Estimated by a model fitted to DFT

{"compound": "orthorhombic TlF(001) with an orthorhombic Ru₅Si₃(010) overlayer", "method": "ML-predicted r2SCAN+rVV10", "remark": "this method failed a lab check: work of separation", "ideal work of separation [J m-2]": 1}
{"compound": "tetragonal AgLaOS(001) with a half-Heusler DyNiSb(110) overlayer", "method": "ML-predicted r2SCAN+rVV10", "ideal work of separation [J m-2]": 1.9}
{"compound": "orthorhombic Ba₂ZnSb₂(110) with an InSe(0001) [P6₃/mmc] overlayer", "method": "ML-predicted r2SCAN+rVV10", "ideal work of separation [J m-2]": 0.4}
{"compound": "fcc Co(100) with a Chevrel-phase Mo₃Te₄(101̄1) overlayer", "method": "ML-predicted r2SCAN+rVV10", "ideal work of separation [J m-2]": 1.7}
{"compound": "orthorhombic InGaN₂(010) [wurtzite (10-10)] with a tetragonal NbPd₃(001) overlayer", "method": "ML-predicted r2SCAN+rVV10", "remark": "this method failed a lab check: work of separation", "ideal work of separation [J m-2]": 3.3}
{"compound": "P-6m2 ZrTe(11-20) on Pm-3m TaIr3(100)", "method": "ML-predicted r2SCAN+rVV10", "ideal work of separation [J m-2]": 3.4}
{"compound": "orthorhombic TlAgTe(001) with a hexagonal BaAg₅(0001) overlayer", "method": "ML-predicted r2SCAN+rVV10", "remark": "this method failed a lab check: work of separation", "ideal work of separation [J m-2]": 1.2}
{"compound": "cubic NiAl(110) with a hexagonal Hf(0001) overlayer", "method": "ML-predicted r2SCAN+rVV10", "ideal work of separation [J m-2]": 4}